## Sc-terminated aluminium diboride-type ScB2(0001) covered by Os(0001)
ML-r2SCAN+rVV10 results
remark: this method failed a lab check
work of separation: 4.8 J/m²

## Bi(0001) on Ni2Si(101) (Co2Si structure)
ML-r2SCAN+rVV10 results
remark: this method failed a lab check
work of separation: 1.4 J/m²